Neural-network predictions for materials that may not exist (not calculations):

Crystal & Symmetry & Method & Remark & Result \\
\hline
Sr$_2$RhAg$_3$Ga$_4$ & P$\bar{4}$m2 & ML-DFT-r2SCAN & - & estimated band-gap energy 0.00 eV \\
amorphous Ta81Cr19 oxide & - & ML-DFT-r2SCAN & a learned potential made the glass & zero-frequency dielectric constant 18.4 \\